* Sc2CoIn3 in P63/mmc: ML-r2SCAN meta-GGA heat of formation -0.3 eV per atom
* Y7ZrSc28Nb4Ga4 in P-4m2: ML-r2SCAN meta-GGA shear modulus μ 35 GPa